Machine-learning estimates, not calculations

Task: estimate the surrogate HSE06 result for a complex of boron on the carbon site and substitutional germanium on the silicon sublattice in beta-SiC.
Answer: binding energy associated with B_C(0) + Ge_Si(0) → B_C–Ge_Si(0) 0.2 eV

Task: estimate the estimated r2SCAN result for the +2 state of Hf in interstitial configuration in C in Fd-3m (diamond-cubic).
Answer: migration barrier 3.04 eV

Task: estimate the ML-HSE06 result for a B_Zr substitution paired with a Ta atom occupying a Zr site in monoclinic ZrO2.
Answer: binding energy when E_F lies at mid-gap 0.45 eV

Q: What does ML-estimated r2SCAN give for C_N + V_N complex, q = +2 in β-Si3N4?
A: The activation energy for migration is 4.07 eV.